Estimates for ideal, clean interfaces

| crystal | theory | remark | ideal work of separation [J m-2] |
|---|---|---|---|
| orthorhombic Mo₂C(111)/hexagonal Zn(0001) junction | estimated r2SCAN+rVV10 | - | 2.88 |
| CsCl-type ThTe(110)/cubic SrTl(100) junction | estimated r2SCAN+rVV10 | - | 1.37 |
| trigonal Ti₆O(0001)/hexagonal NaO(10-10) junction | estimated r2SCAN+rVV10 | this method failed a lab check: work of separation | 4.33 |
| cubic ZrMo₂(111)/β′-TaRu(110) junction | estimated r2SCAN+rVV10 | - | 5.47 |
| rutile IrO₂(110)/tetragonal ZrS(001) junction | estimated r2SCAN+rVV10 | - | 2.82 |
| tetragonal ZrSiS(001)/hexagonal WN(10-12) junction | estimated r2SCAN+rVV10 | - | 2.11 |
| Pmmn RuB2(001) on I41md TaAs(103) | estimated r2SCAN+rVV10 | - | 2.73 |
| orthorhombic Ag₃Sn(100)/δ-ZnCl₂(110) junction | estimated r2SCAN+rVV10 | this method failed a lab check: work of separation | 0.49 |
| Re(0001) on RuB2(210) (ruthenium diboride structure) | estimated r2SCAN+rVV10 | this method has passed no lab check, and failed one on pairs that react | 4.36 |
| cubic Co₂MnGa(110)/orthorhombic Zr₃AlN(001) junction | estimated r2SCAN+rVV10 | - | 3.58 |
| R-3m PdCoO2(01-15) on P63/mmc AuSn(10-10) | estimated r2SCAN+rVV10 | - | 2.01 |
| Pm-3m BaMoO3(111) on P63/mmc V2GaC(0001) | estimated r2SCAN+rVV10 | - | 2.78 |
| P63/mmc AuSn(10-11) on Fm-3m LiI(100) | estimated r2SCAN+rVV10 | this method failed a lab check: work of separation | 0.41 |
| trigonal PtSe₂(0001)/hexagonal ScAl₃C₃(0001) junction | estimated r2SCAN+rVV10 | this method failed a lab check: work of separation | 1.36 |
| cubic Bi₄Si₃O₁₂(100)/cubic KCl(100) junction | estimated r2SCAN+rVV10 | - | 0.35 |
| orthorhombic NiSi(011)/tetragonal TiAl(110) junction | estimated r2SCAN+rVV10 | - | 3.1 |
| hexagonal SrAgP(10-10)/tetragonal LaCuOSe(100) junction | estimated r2SCAN+rVV10 | - | 0.72 |
| orthorhombic GeSe(001)/tetragonal Ga₂AsP(100) [zincblende (110)] junction | estimated r2SCAN+rVV10 | - | 0.63 |
| Pm-3m Pd3Sn(100) on Fm-3m SrF2(110) | estimated r2SCAN+rVV10 | this method failed a lab check: work of separation | 0.55 |
| Pm-3m SrTl(100) on I-42m Cu2CdSnS4(001) | estimated r2SCAN+rVV10 | this method failed a lab check: work of separation | 2.38 |
| Cmcm YGe3(021) on F-43m ZnSe(110) | estimated r2SCAN+rVV10 | this method failed a lab check: work of separation | 0.84 |
| hexagonal Hf₂S(10-12)/hexagonal Hf₅Ge₃(10-10) junction | estimated r2SCAN+rVV10 | - | 3.52 |
| cubic HfN(100)/hexagonal Ta₄AlC₃(0001) junction | estimated r2SCAN+rVV10 | - | 2.82 |
| Ni(001)/Sn-terminated Ti₂SnC(0001) | estimated r2SCAN+rVV10 | this method has passed no lab check, and failed one on pairs that react | 3.62 |